# Surrogate-model predictions for materials that may not exist (not calculations)

## Na6Ta4O13 (P4/mmm)
ML-hybrid DFT (HSE06) results
predicted band gap: 2.8 eV

## C4 F9 O3 Rb1 S1 (P21/c, monoclinic)
ML-DD-r²SCANH with spin-orbit coupling results
predicted band gap: 11.0 eV

## Rb1 Si1 Te2 (I-42m, tetragonal)
ML-hybrid DFT (HSE06) results
predicted band gap: 2.3 eV

## F2 N2 Si1 Sr2 (P63/mmc, hexagonal)
ML-hybrid DFT (HSE06) results
predicted band gap: 3.5 eV

## ordered Sn0.5Ge0.5Te2 (F-43m, cubic)
ML-hybrid DFT (HSE06) results
predicted band gap: 0.2 eV

## Fr2CsAs (P63/mmc)
ML-hybrid DFT (HSE06) results
predicted band gap: 0.3 eV

## Au2 Mo1 O6 Pt1 (Pbca, orthorhombic)
ML-GW (G0W0 from r²SCAN) results
predicted band gap: 1.5 eV

## Hf1 Li1 S6 Sc1 Zr1 (C2/m, monoclinic)
ML-hybrid DFT (HSE06) results
predicted band gap: 1.9 eV

## F4 O2 Sn1 Ti1 (P-1, triclinic)
ML-hybrid DFT (HSE06) results
predicted band gap: 5.0 eV

## BaSrHf4Pb2O12 (P222)
ML-hybrid DFT (HSE06) results
predicted band gap: 4.4 eV

## Cl1 H9 N2 S3 Sn5 Sr1 (P-1, triclinic)
ML-hybrid DFT (HSE06) results
predicted band gap: 2.5 eV

## Cd1 Hg2 Lu2 S6 (C2, monoclinic)
ML-hybrid DFT (HSE06) results
predicted band gap: 2.5 eV

## Rb4Ag2AsSb (Amm2)
ML-hybrid DFT (HSE06) results
predicted band gap: 1.8 eV

## K2TaSbO6 (Fm-3m)
ML-PBE0 results
predicted band gap: 5.4 eV

## Si3Ru3C2O8 (R-3)
ML-DD-RSH-CAM with spin-orbit coupling results
predicted band gap: 3.2 eV

## In1 Mg5 Y6 (P-62m, hexagonal)
ML-hybrid DFT (HSE06) results
predicted band gap: 0.0 eV

## Ag1 Ga1 S4 Si1 (I-4, tetragonal)
ML-hybrid DFT (HSE06) results
predicted band gap: 3.6 eV

## NaSc2AgP4O14 (C2/c)
ML-hybrid DFT (HSE06) results
predicted band gap: 5.5 eV

## Sr2CaF6 (Immm)
ML-hybrid DFT (HSE06) results
predicted band gap: 9.1 eV

## Ge1 K2 S2 Se1 (C2/m, monoclinic)
ML-hybrid DFT (HSE06) results
predicted band gap: 3.0 eV

## Ca1 O12 Pd6 Ru3 S6 (Cmmm, orthorhombic)
ML-hybrid DFT (HSE06) results
predicted band gap: 0.0 eV

## F1 Pb1 Sc1 (Pnma, orthorhombic)
ML-hybrid DFT (HSE06) results
predicted band gap: 0.0 eV

## Bi1 C1 K1 Na1 O7 P1 (P21/m, monoclinic)
ML-hybrid DFT (HSE06) results
predicted band gap: 5.2 eV

## SrCe3H20Rh4 (P-1)
ML-hybrid DFT (HSE06) results
predicted band gap: 0.1 eV